Learned estimates of DFT results for known or invented materials (not first-principles results):

| formula | symmetry | method | remark | result |
|---|---|---|---|---|
| Sc2BeZn2O6 | P1 | ML-r2SCAN | - | heat of formation -2.8 eV per atom |
| La gate on ZrO2 | - | ML-r2SCAN | a learned potential made the glass; this method failed a lab check | EWF 3.6 eV |